Output of a DFT surrogate.

With ML-r²SCAN, we obtain for Sr$_{2}$P$_{7}$Al$_{12}$ [P-3, #147] a reflectivity at 550 nm of 44.8 %.

With ML-r²SCAN, we obtain for Ti$_{5}$In$_{3}$Co$_{2}$MoAu$_{3}$ [Cmmm, #65] a reflectivity at 550 nm of 54.3 %.

Calculations on GeBiO$_{4}$ [I4$_{1}$md, #109] with ML-r2SCAN+U yield a reflectivity at 550 nm of 15.0 %.

Calculations on HfIrPb [P-62c, #190] with ML-r²SCAN yield a reflectivity at 550 nm of 51.5 %.

With ML-r2SCAN+rVV10, we obtain for Y$_{3}$Nb$_{2}$AlAu$_{4}$Se$_{8}$ [Immm, #71] a reflectivity at 550 nm of 35.0 %.

With ML-r²SCAN, we obtain for Ca4Pd3Ru [Pmm2] a reflectivity at 550 nm of 50.7 %.

Calculations on TiAl3Pd4Pt4Rh2 [P4/mmm] with ML-r²SCAN yield a reflectivity at 550 nm of 62.0 %.

With ML-r²SCAN, we obtain for Zr$_{2}$Ir$_{6}$P [Fm-3m, #225] a reflectivity at 550 nm of 53.8 %.